According to ML-DFT (r2SCAN), a dilute Se solute in Ru [P63/mmc] has a heat of solution with respect to the pure elemental solute of 1.9 eV.